# Properties predicted by machine learning

* rhombohedral trifluoride-structured AlF3(01−12)/Y(0001) interface: ML-r2SCAN+rVV10 with HSE06 band edges electron barrier height 2.46 eV
* Nb(110) on Li-ended LiAlO2(101) (γ-LiAlO2 structure): ML-r2SCAN+rVV10 with HSE06 band edges electron barrier height 1.65 eV
* Re(0001) on BeO(10−10) (wurtzite structure): ML-r2SCAN+rVV10 with HSE06 band edges electron barrier height 5.35 eV
* rhombohedral trifluoride-structured AlF3(11−20)/V(110) interface: ML-r2SCAN+rVV10 with HSE06 band edges electron barrier height 3.35 eV
* scheelite-structured HfGeO4(112)/Ce(001) interface: ML-r2SCAN+rVV10 with HSE06 band edges electron barrier height 1.87 eV
* andalusite-structured Al2SiO5(101)/Ni(001) interface: ML-r2SCAN+rVV10 with HSE06 band edges electron barrier height 2.90 eV
* Sr-terminated orthorhombic perovskite-structured SrHfO3(101)/CuAu(101) interface: ML-r2SCAN+rVV10 with HSE06 band edges electron barrier height 2.98 eV
* rhombohedral trifluoride-structured AlF3(11−20)/Au(001) interface: ML-r2SCAN+rVV10 with HSE06 band edges electron barrier height 1.99 eV
* berlinite-structured AlPO4(10−12)/Sn(100) interface: ML-r2SCAN+rVV10 with HSE06 band edges electron barrier height 2.65 eV
* Ga2O3(100) (β-gallia type)/Sc(0001) interface: ML-r2SCAN+rVV10 with HSE06 band edges electron barrier height -0.01 eV
* Pt(001) on YF3(001) (β-YF3 structure): ML-r2SCAN+rVV10 with HSE06 band edges electron barrier height 5.38 eV
* Mo(110) on LaInO3(001) (orthorhombic perovskite structure): ML-r2SCAN+rVV10 with HSE06 band edges electron barrier height 0.83 eV
* In(101) on CuAlO2(01−12) (delafossite structure): ML-r2SCAN+rVV10 with HSE06 band edges electron barrier height 1.35 eV
* Ga2O3(11−20) (corundum type)/Ni(001) interface: ML-r2SCAN+rVV10 with HSE06 band edges electron barrier height 0.88 eV
* Ni(111) on LaOBr(001) (matlockite structure): ML-r2SCAN+rVV10 with HSE06 band edges electron barrier height 1.44 eV
* Pt(111) on BaO(110) (rock salt structure): ML-r2SCAN+rVV10 with HSE06 band edges electron barrier height 1.52 eV